ThO$_2$ (thorium dioxide) in P$\bar{3}$m1, trigonal
functional: ML-HSE06+D3
estimated band gap E$_g$: 5.84 eV

Ni2SiSnSe6 in R3
functional: ML-HSE
estimated band gap E$_g$: 0.67 eV

TiCu$_4$Se$_4$ in P$\bar{4}$3m, cubic
functional: ML-HSE
estimated band gap E$_g$: 2.20 eV

ZrNiGd$_2$O$_6$ in Ibca, orthorhombic
functional: ML-HSE
estimated band gap E$_g$: 4.40 eV

Pm2CsTe in Cmcm
functional: ML-HSE
remark: 4f levels left out
estimated band gap E$_g$: 0.00 eV

Ca30ZnNiO32 in P4/mmm
functional: ML-HSE
estimated band gap E$_g$: 4.85 eV

SbGaO$_3$ in Fm$\bar{3}$m, cubic
functional: ML-HSE
estimated band gap E$_g$: 3.05 eV

MgSb$_4$Te$_4$ in F$\bar{4}$3m, cubic
functional: ML-HSE
estimated band gap E$_g$: 0.22 eV

InGeSe in R$\bar{3}$m, rhombohedral
functional: ML-DD-RSH-CAM with spin-orbit coupling
estimated band gap E$_g$: 0.81 eV

Y3LuW4N12 in Cmcm
functional: ML-HSE
estimated band gap E$_g$: 2.30 eV

MnMg$_7$Sr$_6$Si$_3$Ge$_4$ in C2, monoclinic
functional: ML-HSE
estimated band gap E$_g$: 0.15 eV

GePd2C3O12 in C2/c
functional: ML-DD-r2SCANH with spin-orbit coupling
estimated band gap E$_g$: 3.80 eV